ML estimates for real and hypothetical materials (not calculations):

We ran ML-r²SCAN on Ba3Ag2Sn2 (space group C2/m) and found that its imaginary part of the dielectric constant due to interband transitions at 3 eV is 8.5.